Formula, Symmetry, System, Method, E_form [eV]
TaNb2Si6, "C222, No. 21", "neutral missing tantalum atom (v_Ta), at the Ta-rich extreme", ML-r²SCAN, 3.17